A fitted model's guesses for known or invented materials:

Crystal & Space group & System & Method & Remark & Result \\
\hline
AlVO$_4$ (aluminum vanadate) & P6$_4$22, No. 181 & - & ML-r²SCAN & - & optical dielectric constant calculated with r2SCAN 2.57 \\
Co3V on amorphous ZrO2 & - & - & ML-r²SCAN & a learned potential made the glass; this method failed a lab check & effective gate work function φ$_m$,eff 4.29 eV \\
Sc$_2$Mn$_2$O$_7$ & Fd$\bar{3}$m, No. 227 & O vacancy hopping, ion charge: -2, path: the easiest & ML-HSE06 on a learned potential's paths & - & migration energy 0.75 eV \\
In$_{0.75}$Al$_{0.1875}$Ga$_{0.0625}$As$_{0.75}$Sb$_{0.25}$–In$_{0.4375}$Al$_{0.5}$Ga$_{0.0625}$As$_{0.1875}$Sb$_{0.8125}$ heterointerface on InAs(110) & - & - & ML-HSE06+SOC & this method failed a lab check & conduction band offset ΔE$_c$ (positive if lower in the first layer) 0.85 eV \\
ZnBa₂B₂N₄ (0001) & R3̄m, #166 & - & ML-r²SCAN & - & ionization potential (IP) 2.45 eV \\
(Ca,P)O$_x$-inserted amorphous SiO$_2$/HfO$_2$ (inserted cations: 75% Ca, 25% P) & - & - & ML-r²SCAN & a learned potential made the glass; this method failed a lab check; the HfO2 is largely crystalline & gate threshold voltage shift -0.708 V \\
CdS(10$\bar{1}$0) with a Mo overlayer & - & - & ML-r²SCAN & - & interface energy per unit area 1.03 J m-2 \\
Ag3NiSe2 & P212121 & - & ML-r²SCAN & - & static ε$_r$ 22.0 \\